Estimated by a model fitted to DFT

1. monoclinic HfO2, complex of a Si atom occupying a Hf site and a Li_i interstitial: ML-HSE06 neutral-state association energy 1.8 eV
2. 4H-SiC, substitutional Ti on the C site in the first coordination shell of N at a site normally held by C: surrogate HSE06 pair binding energy at total charge 0 0.8 eV